Approximate values from a learned model for real and hypothetical materials (not first-principles results).

- I4/mmm MoSi2(110) on Cmce Bi2TeO6(010): ML-r²SCAN+rVV10 with HSE06 band edges (remark: this method failed a lab check) electron barrier 0.3 eV
- tetragonal As9 Ca10 P1 Si2 [P4/ncc, #130]: ML-r²SCAN+rVV10 mean lattice thermal conductivity with one isotope of each element at 300 K by the Boltzmann equation in r2SCAN 2.2 W/(m K)
- amorphous Ga11Ge15As14Te49Se11 (at.%): ML-r²SCAN+D3 (remark: a learned potential made the glass) formation energy -0.1 eV/atom
- monoclinic Be9 Mg5 N18 Ti4 V2 Zn1 [C2, #5]: ML-r2SCAN electron effective mass 2.4 electron masses
- Al0.4375In0.5625Sb/AlSb on GaSb(001): ML-HSE06 + SOC (remark: this method failed a lab check) electron barrier from the first layer into the second 0.1 eV
- lanthanum monogermanide–4H-SiC(000-1) interface: ML-r2SCAN interface energy 1.7 J/m²
- trigonal As2 Ba1 Sr2 [P-3m1, #164], oxygen incorporated on the arsenic sublattice: ML-r²SCAN+rVV10 with HSE06 band edges (remark: further charges may be stable) transition level above valence band (+1/0) 1.6 eV
- MgNi5S8 [F-43m]: ML-HSE06 predicted band gap 0.0 eV
- orthorhombic Ge7 Mg56 N48 Sn1 [F222, #22]: ML-r2SCAN formation energy -0.8 eV per atom
- (0 1 0)-oriented orthorhombic K1 N1 O1 Ti1 surface [Pca2_1, #29], from the bulk band edges: ML-r2SCAN ionization energy 2.9 eV
- Mn2Ag [I4/mmm], (001) surface: ML-r2SCAN work function 3.8 eV
- half-Heusler yttrium platinum antimonide (100)/monoclinic hafnium trisulfide (001) interface, coincidence cell 2: ML-r²SCAN+rVV10 with HSE06 band edges valence offset (film less substrate) 1.9 eV
- (1 0 0)-oriented monoclinic Ag2 Cd1 Ge1 Se2 Te2 surface [C2, #5]: ML-r²SCAN+rVV10 ionization energy 5.1 eV
- Er2Ti2O7 [Fd-3m], neutral O vacancy, O-rich: ML-r2SCAN formation energy 5.5 eV
- hexagonal Cr1 N3 Zr4 [P6_3/mmc, #194], neutral nitrogen vacancy defect, N-rich: ML-r2SCAN formation energy 3.6 eV
- rhombohedral Ag2 Cl6 K1 Sb1 [R-3, #148]: ML-r²SCAN+rVV10 hole mass 5 m_e